Output of a DFT surrogate (not calculations).

Rb4MnSiAuF11 (Fm-3m); ML-hybrid DFT (HSE06); estimated band gap: 3.72 eV
Y3Sc6Tl9PbS19 (Cm, monoclinic); ML-hybrid DFT (HSE06); estimated band gap: 1.88 eV
LiHfPtAl (F-43m, cubic); ML-hybrid DFT (HSE06); estimated band gap: 1.76 eV
Na2Li2Ru7Ga2Al6 (P1, triclinic); ML-hybrid DFT (HSE06); estimated band gap: 0.00 eV
FeSbO2I (P1, triclinic); ML-hybrid DFT (HSE06); estimated band gap: 2.53 eV
AgLiIrBr6 (P-31c, trigonal); ML-hybrid DFT (HSE06); estimated band gap: 0.00 eV
Ti2SnO5 (Cmce, orthorhombic); ML-hybrid DFT (HSE06); estimated band gap: 2.33 eV
Cs4Mn7Sn6Sb10 (R3c, rhombohedral); ML-hybrid DFT (HSE06); estimated band gap: 0.36 eV
Mg2Re3Hg2As8Pd9 (P21/c); ML-hybrid DFT (HSE06); estimated band gap: 0.00 eV
Si4CN4 (Pna21); ML-G0W0 with spin-orbit coupling; estimated band gap: 6.31 eV
Tm2NiAs2 (P6_3/mmc, hexagonal); ML-hybrid DFT (HSE06) (remark: 4f levels left out); estimated band gap: 0.00 eV
BiSbOs6Pt24 (P4/mmm); ML-hybrid DFT (HSE06); estimated band gap: 0.00 eV
C30H40S2 (P-1, triclinic); ML-hybrid DFT (HSE06); estimated band gap: 3.76 eV
IrIn31Sb32 (P-43m); ML-hybrid DFT (HSE06); estimated band gap: 0.07 eV
PrYF6 (P6/mmm, hexagonal); ML-hybrid DFT (HSE06) (remark: 4f levels left out); estimated band gap: 9.44 eV
Zr2SiAsSe2 (P21/m); ML-hybrid DFT (HSE06); estimated band gap: 0.00 eV